Estimates for ideal, clean interfaces

F-43m GaAs(111)B on P-421m BaS3(101) by estimated r²SCAN+rVV10 -> work per unit area to separate the interface into two free surfaces 0.9 J m⁻²
HfSi(110) on a cubic ZnS(110) substrate by estimated r²SCAN+rVV10 (remark: this method failed a lab check: work of separation) -> work per unit area to separate the interface into two free surfaces 1.35 J m⁻²